Estimates from a network trained on simulations for known or invented materials (not calculations):

[ML-r2SCAN meta-GGA] BaCd(O2)2 (I4_1/a): shear modulus = 19.9 GPa
[ML-r2SCAN meta-GGA] MgZrRh2 (P4/mmm): shear modulus = 63 GPa
[ML-HSE06 hybrid DFT] InB7As8 (F-43m), (111) surface, from the bulk band edges: ionization potential = 5.05 eV
[ML-r²SCAN+rVV10 with HSE06 band edges] Ir(111)/monolayer PdS2 (remark: this method failed a lab check): n-type Schottky barrier height = 0.75 eV
[ML-r²SCAN+D3] a-Ge21Si3Se76 (remark: a learned potential made the glass): formation energy per atom = -0.14 eV/atom
[ML-r2SCAN meta-GGA] K2Tm2B2TeO10 (P21/c): hole effective mass = 15.5 m₀
[ML-r²SCAN with hybrid band edges] GaN–Sc0.6Hf0.4O1.24N0.31 interface (remark: a learned potential made the glass; this method failed a lab check): conduction-band offset ΔEc (Sc0.6Hf0.4O1.24N0.31 relative to GaN) = 1.30 eV
[ML-r²SCAN with hybrid band edges] amorphous Al0.7Zr0.3O1.65 on Si (remark: a learned potential made the glass; this method failed a lab check): conduction-band offset ΔEc (Al0.7Zr0.3O1.65 relative to Si) = 1.51 eV
[ML-r2SCAN meta-GGA] CsCuO2 (Cmcm): electron effective mass = 2.28 m₀
[ML-r²SCAN with HSE06 band edges] Ga2ScN3 (Imm2), Sc_Ga defect, growth conditions giving the lowest defect formation energy (remark: further charges may be stable): defect formation energy with EF halfway between the VBM and CBM = 0.61 eV
[ML-r²SCAN+rVV10] YZrAsS5 (C2/m), calculated at 300 K: lattice thermal conductivity κl in the absence of isotopic disorder = 2.80 W m⁻¹ K⁻¹
[ML-r2SCAN meta-GGA] AgZnVO4 (I-4): hole effective mass = 4.8 m₀